interface between NiP3 and Si(001), with interfacial Sb
functional: ML-r2SCAN with HSE06 band edges
remark: this method failed a lab check
Φ_Bn: 0.17 eV